a Ru3V gate electrode on a-HfO2 was studied in ML-r²SCAN (remark: a learned potential made the glass), where its unrelaxed work of separation equals 2.36 J/m2.
a crystalline MoHfN2 gate electrode on a-Al2O3 was studied in ML-r²SCAN (remark: a learned potential made the glass), where its unrelaxed work of separation equals 1.94 J/m2.
Within ML-r²SCAN, a TiY gate electrode on a-Al2O3, with 7 interfacial O atoms per nm² (remark: a learned potential made the glass) is found to have an unrelaxed work of separation of 2.78 J/m2.
Within ML-r²SCAN, a crystalline TaTiN2 gate electrode on a-HfO2, with 7 interfacial O atoms per nm² (remark: a learned potential made the glass) is found to have an unrelaxed work of separation of 4.74 J/m2.
Within ML-r²SCAN, a crystalline Au3Nb gate electrode on a-Al2O3, with 4.5 interfacial O atoms per nm² (remark: a learned potential made the glass) is found to have an unrelaxed work of separation of 2.50 J/m2.
Within ML-r²SCAN, a largely disordered AlBa gate electrode on a-Al2O3, with 2 interfacial O atoms per nm² (remark: a learned potential made the glass) is found to have an unrelaxed work of separation of 2.21 J/m2.
Within ML-r²SCAN, crystalline WN on amorphous ZrO2 (remark: a learned potential made the glass) is found to have an unrelaxed work of separation of 2.71 J/m2.
a Mg3V gate electrode on a-Al2O3 was studied in ML-r²SCAN (remark: a learned potential made the glass), where its unrelaxed work of separation equals 1.57 J/m2.
a crystalline AlN gate electrode on a-ZrO2 was studied in ML-r²SCAN (remark: a learned potential made the glass), where its unrelaxed work of separation equals 3.13 J/m2.
a CrPt gate electrode on a-HfO2 was studied in ML-r²SCAN (remark: a learned potential made the glass), where its unrelaxed work of separation equals 2.63 J/m2.
Within ML-r²SCAN, Ga3Fe on amorphous Al2O3 (remark: a learned potential made the glass) is found to have an unrelaxed work of separation of 0.68 J/m2.
a largely disordered Ni3Sr gate electrode on a-HfSiO4 was studied in ML-r²SCAN (remark: a learned potential made the glass), where its unrelaxed work of separation equals 2.28 J/m2.
Within ML-r²SCAN, a PdZr gate electrode on a-HfO2 (remark: a learned potential made the glass) is found to have an unrelaxed work of separation of 3.15 J/m2.
a largely disordered PtTi gate electrode on a-HfO2 was studied in ML-r²SCAN (remark: a learned potential made the glass), where its unrelaxed work of separation equals 3.97 J/m2.
crystalline Ti3Au on amorphous ZrO2 was studied in ML-r²SCAN (remark: a learned potential made the glass), where its unrelaxed work of separation equals 4.29 J/m2.
Within ML-r²SCAN, largely disordered LaZr on amorphous HfO2 (remark: a learned potential made the glass) is found to have an unrelaxed work of separation of 3.55 J/m2.